# A fitted model's guesses for materials that may not exist (not calculations)

| compound | space group | case | method | remark | result |
|---|---|---|---|---|---|
| amorphous 61.8HfO2·27.2SiO2·4.7Nb2O5·6.3TeO2 | - | - | ML-r2SCAN+rVV10 | a learned potential made the glass | E-modulus 103 GPa |
| C6H10Br2HgN2S4 | P-1, no. 2 | - | ML-r2SCAN | - | bulk modulus 10.3 GPa |
| As2 Ca1 Se4 | P21/c, no. 14 | (001) facet | ML-r2SCAN+rVV10 | - | ionization energy 5.58 eV |
| Ag3 Ni2 Pd1 Sc2 Zr4 | P-4m2, no. 115 | - | ML-r2SCAN | - | ΔH_f -0.29 eV/atom |
| a-Si37Se63 | - | - | ML-r2SCAN+D3 | a learned potential made the glass | energy of formation per atom -0.38 eV/atom |
| monolayer PdSe2 contacted by Ni(100) | - | - | ML-r2SCAN+rVV10 | - | work per unit area to rigidly separate the interface 3.41 J/m² |
| Ba2ZnWO6 | Fm-3m | - | ML-r2SCAN, without spin-orbit coupling, over all directions | - | electron effective mass m* 1.72 m_0 |
| Bi1 In1 Se3 | R3c, no. 161 | In hopping between interstitial positions, ion charge: 3, path: the easiest | ML-r2SCAN on a learned potential's paths | - | E_m 0.78 eV |
| Ru5Si3(010) (Pbam) contact on As2Se3(010) (P21/c) | - | - | ML-r2SCAN+rVV10 with HSE06 band edges | this method failed a lab check | φ_Bn 1.22 eV |
| a-Ag32Te49Se19 | - | - | ML-r2SCAN+rVV10 | a learned potential made the glass | ρ 6.81 g/cm^3 |
| Ge2 Mg2 P3 Sb1 | C2, no. 5 | (100) facet, from the bulk band edges | ML-r2SCAN | - | ionization energy 5.32 eV |
| a-Ge7Sb6Te74Se13 | - | - | ML-r2SCAN+D3 | a learned potential made the glass | estimated gap without tail states 0.94 eV |
| Cu1 Ga2 Sc1 | Cmcm, no. 63 | neutral Ga-site vacancy, Ga-rich | ML-r2SCAN | - | ΔE_f 1.51 eV |
| NaBr(100) (Fm-3m)/BN(110) (F-43m) heterojunction | - | - | ML-r2SCAN+rVV10 with HSE06 band edges | - | barrier height for holes going from NaBr to BN 0.96 eV |
| amorphous 66.7TiO2·20.5ZrO2·10.3SiO2·2.6La2O3 | - | - | ML-r2SCAN+rVV10 | a learned potential made the glass | E-modulus 117 GPa |
| Fe1 Gd1 O3 | R3c, no. 161 | - | ML-r2SCAN+U, with HSE06's ε∞ | - | static dielectric constant κ 25.9 |